A fitted model's guesses for possibly hypothetical materials (not first-principles results).

Crystal, Symmetry, System, Method, Remark, Result
Cr2VNiO6, "R3, rhombohedral", -, ML-r2SCAN+U, -, bulk modulus B 222 GPa
Ca4SbNTe, Cmcm, (131) surface, ML-r²SCAN, -, ionisation energy 3.14 eV
interface between Mg3Cr and amorphous Al2O3, -, -, ML-r²SCAN, a learned potential made the glass, work of separation W_sep without relaxation 1.64 J/m2
C28H24Co2N6O12, P-1, -, ML-HSE, -, estimated E_gap 3.37 eV